crystal, symmetry, case, functional, remark, result
Na (110) deposited on PbF2 (110), -, -, ML-r2SCAN+rVV10 with HSE06 band edges, -, E_c − E_F at the interface 1.25 eV
orthorhombic Ba2ScGaSe5, Cmc21, -, ML-HSE, -, estimated E_gap 1.99 eV
trigonal CaZn2As2, P-3m1, vacant Zn site, ML-r2SCAN with HSE06 band edges, further charges may be stable, E(−1/0) - E_VBM 0.00 eV
Lu on O-terminated diamond(110), -, -, ML-r²SCAN, -, interface energy E_int -5.54 J/m^2
trigonal PdAlPaO6, P312, -, ML-HSE, -, estimated E_gap 3.13 eV
cubic Sr5Nb4O15, Im-3m, -, ML-r²SCAN, -, hole effective mass m_p* 2.72 m₀
monoclinic RbIn(SO4)2, C2/m, Cl substituting for O, ML-HSE, further charges may be stable, E(0/+1) - E_VBM 3.34 eV
HfMo2 on top of CdSe (10-10), -, -, ML-r2SCAN with HSE06 band edges, this method failed a lab check, E_c − E_F at the interface -0.21 eV
tetragonal Sr3Ga2O6, I4/mmm, Ir substituting for Sr, ML-DD-RSH-CAM, further charges may be stable, E(−1/0) - E_VBM 4.01 eV
tetragonal Y2Sc2CBi2, I4/mmm, -, ML-r²SCAN, -, incompressibility 74 GPa
Hf2PNSe, R3m, -, ML-r2SCAN+rVV10, -, plasma energy ħω_p 1.62 eV
Zn8Ta7O24(NSO3), P2/m, -, ML-r²SCAN, -, hole effective mass m_p* 6.7 m₀
"amorphous Al2O3–Ta2O5–SiO2 (63.6 mol% Al2O3, 18.2 mol% Ta2O5, 18.2 mol% SiO2)", -, -, ML-r²SCAN, a learned potential made the glass, estimated E_g including tail states 3.94 eV
LaYO2, Pnma, -, ML-r²SCAN, -, estimated E_gap 0.00 eV
hexagonal YPtAs, P-6m2, "neutral vacant Pt site, Pt-rich limit", ML-r²SCAN, -, E_f 1.36 eV
a-Tm0.7Ge0.3O1.65/WS2 monolayer insulator-semiconductor interface, -, -, ML-r2SCAN with hybrid band edges, a learned potential made the glass; this method failed a lab check; 4f levels left out, CBO (insulator relative to the semiconductor) 2.07 eV
amorphous Ge29As12Se59, -, -, ML-r2SCAN+rVV10, a learned potential made the glass, energy of formation -0.15 eV atom⁻¹
orthorhombic YNiGe3, Cmmm, -, ML-r²SCAN, without LO-TO splitting, maximum zone-center phonon frequency (no LO-TO splitting) 317 1/cm
trigonal Li4P2S6, P-3m1, N substituting for S, ML-HSE, further charges may be stable, E(−1/0) - E_VBM 0.61 eV
Pm-3m Ti3AlN(100) on P4/nmm BaHfN2(001), -, -, ML-r2SCAN+rVV10 with HSE06 band edges, this method failed a lab check, E_c − E_F at the interface 0.10 eV
tetragonal KAgGe, I4/mmm, -, ML-r2SCAN+rVV10, -, incompressibility 27.5 GPa
trigonal KAlTiO4, P31c, (10-10) surface plane, ML-r2SCAN+rVV10, -, surface energy γ 1.21 J/m^2
tetragonal Ta3Mn2, I4/mmm, -, ML-r²SCAN, -, plasma energy ħω_p 4.63 eV
NiAl (110) deposited on NaCl (110), -, -, ML-r2SCAN+rVV10, this method failed a lab check, reversible work per unit area to separate the interface into two free surfaces 0.39 J/m^2